Approximate values from a learned model

Q: What does ML-r²SCAN+rVV10 give for fcc Cu(100) deposited on zinc-blende BeTe(100), coincidence cell 2 (remark: this method failed a lab check)?
A: The work of separation is 1.50 J/m^2.

Q: What does ML-r²SCAN+rVV10 give for orthorhombic PtSi(011) deposited on cubic C(100) (remark: this method failed a lab check)?
A: The work of separation is 3.46 J/m^2.

Q: What does ML-r²SCAN+rVV10 give for orthorhombic CoGe2(110) deposited on hexagonal Ru(10-10) (remark: this method failed a lab check)?
A: The work of separation is 4.25 J/m^2.

Q: What does ML-r²SCAN+rVV10 give for Fm-3m LiCl(100) on Fm-3m CaO(100), fit 2 (remark: this method failed a lab check)?
A: The work of separation is 0.41 J/m^2.

Q: What does ML-r²SCAN+rVV10 give for 1T-PtTe2(0001) deposited on tetragonal BaWO4(001) (remark: this method failed a lab check)?
A: The work of separation is 0.33 J/m^2.

Task: estimate the ML-r²SCAN+rVV10 result for Cmcm ZrSi(111) on Fm-3m TaN(100) (remark: this method failed a lab check).
Answer: work of separation 2.31 J/m^2

Task: estimate the ML-r²SCAN+rVV10 result for Pm-3m Ca3PN(110) on Cmcm Ta3N5(110) (remark: this method failed a lab check).
Answer: work of separation 1.71 J/m^2

Q: What does ML-r²SCAN+rVV10 give for tetragonal NbP(001) deposited on tetragonal CoPt(001) (remark: this method failed a lab check)?
A: The work of separation is 4.95 J/m^2.

Q: What does ML-r²SCAN+rVV10 give for trigonal Ge2As2Te5(0001) deposited on bcc Mo(111) (remark: this method failed a lab check)?
A: The work of separation is 2.37 J/m^2.

Q: What does ML-r²SCAN+rVV10 give for hexagonal NbSi2(10-11) deposited on rhombohedral Bi2GeTe4(0001) (remark: this method failed a lab check)?
A: The work of separation is 0.82 J/m^2.

Q: What does ML-r²SCAN+rVV10 give for rhombohedral PdCoO2(01-12) deposited on orthorhombic BaTiO3(100) (remark: this method failed a lab check)?
A: The work of separation is 1.54 J/m^2.

Q: What does ML-r²SCAN+rVV10 give for P63/mmc Zn(0001) on Pm-3m CsPbBr3(100) (remark: this method failed a lab check)?
A: The work of separation is 0.39 J/m^2.

Task: estimate the ML-r²SCAN+rVV10 result for P-1 CaGe2O5(10-1) on P-3m1 La2O2S(0001) (remark: this method failed a lab check).
Answer: work of separation 1.29 J/m^2

Task: estimate the ML-r²SCAN+rVV10 result for rhombohedral CuInO2(01-12) deposited on fluorite ThO2(111) (remark: this method failed a lab check).
Answer: work of separation 1.28 J/m^2

Task: estimate the ML-r²SCAN+rVV10 result for trigonal Ti2O(10-10) deposited on hexagonal MoTe2(0001) (remark: this method failed a lab check).
Answer: work of separation 1.61 J/m^2

Q: What does ML-r²SCAN+rVV10 give for hexagonal LaCu2(10-10) deposited on cubic CaO(100) (remark: this method failed a lab check)?
A: The work of separation is 1.05 J/m^2.